Machine-learning estimates, not calculations

* Pt3Sn(111) on B-ended VB2(0001) (aluminium diboride structure): surrogate r2SCAN+rVV10 (remark: this method has passed no lab check, and failed one on pairs that react) W_sep 2.86 J m⁻²